Approximate values: calculated results with some random noise added.

Modelling YF3(010) on a LuNiSb(110) substrate with approximate r²SCAN+rVV10 with HSE06 band edges, one finds that the valence band step from LuNiSb to YF3 is -7.1 eV.
The approximate DFT-r2SCAN change in the band discontinuities (Si0.5Ge0.5 minus silicon) for C in place of Ge or Si at the interface of Si0.5Ge0.5 on Si(001) (1.69×10¹⁴ per cm²) (remark: the alloy is an ordered stand-in) is 0.0 eV.
We consider the Ga_Zr–Sc_Zr center in m-zirconia (remark: the host may rearrange around Ga_Zr–Sc_Zr(0)), for which the approximate DFT-HSE06 binding energy of the complex (positive = bound) for neutral pair from neutral constituents is 1.45 eV.
For reference, the approximate HSE06+SOC change in electron Schottky barrier height for As-doped a-Ti0.50(Si,Ge)0.50/Si0.5Ge0.5 contact sample 12 (dopant on Si site 1, plane 1, coordination: 2 Ge + 2 Si) is about -0.4 eV.
Density functional theory with approximate HSE06+SOC puts the conduction band step from Zn0.875Cd0.125S0.5625Te0.4375 to Hg0.375Zn0.625S0.4375Se0.5625 for the Zn0.875Cd0.125S0.5625Te0.4375/Hg0.375Zn0.625S0.4375Se0.5625 heterojunction, (001) orientation, at the in-plane lattice constant of Cd0.5625Mg0.4375S at -1.24 eV.
When the S_P–S_P center in cubic gallium phosphide (remark: the host may rearrange around S_P–S_P(0)) is treated with approximate DFT-HSE06, the metastable Ec − ε(+/0) is about 0.3 eV.
In the approximate DFT-HSE06 description of the Sc_Si–O_i center in 4H-silicon carbide, the binding energy of the complex (positive = bound) for neutral pair from neutral constituents is 2.19 eV.
Using approximate r²SCAN+rVV10 with HSE06 band edges, we find that the valence band step from Sr3GaN3 to Ge2Sb2Te5 for Ge2Sb2Te5(0001) on a Sr3GaN3(0001) substrate is 0.3 eV.
Q: What is the approximate r²SCAN (VASP, unrelaxed, k points: 4) change in electron Schottky barrier height for P-doped a-Ti0.62(Si,Ge)0.38/Si0.5Ge0.5 contact sample 1 (dopant on Si site 1, plane 4, coordination: 2 Ge + 2 Si)? A: -0.7 eV.
For C in place of Ge or Si at the interface of Ge on Si(110) (1.59×10¹⁴ per cm²), we find the approximate DFT-r2SCAN solute segregation energy ΔE_seg referenced to a bulk-like site in Si to be -0.09 eV.
Checked the approximate DFT-HSE06 highest transition state energy for dopant hopping for migration of the N_Si–Vac_Si pair in silicon carbide (P63mc, 4H, +1 charge state) (remark: In r2SCAN a form with the empty site further from the guest, or the host further rearranged, lies up to 0.9 eV below the lowest compact form; In r2SCAN the search met a form with two or more host atoms on other elements' sites, 7.3 eV under the path's top; The program warned of excitonic_instability at the lowest form or on the highest hop, so an electronic state may not be the lowest; At the highest saddle the closed shell isn't the lowest electronic state) and got about 7.23 eV.
In the approximate DFT-r2SCAN description of the N_O–Zr_Sc center in bixbyite scandium oxide, the ε(2+/+) − Ev is 0.92 eV.
